{"formula": "amorphous tin-germanium-arsenic-selenium (17 at.% Sn, 12 at.% Ge, 10 at.% As and 61 at.% Se)", "xc": "ML-r2SCAN", "remark": "a learned potential made the glass", "DC dielectric constant": 16.2}
{"formula": "amorphous Zr/Ta-doped La₂O₃ (11 cation % Zr and 10 cation % Ta)", "xc": "ML-r2SCAN", "remark": "a learned potential made the glass", "DC dielectric constant": 26.0}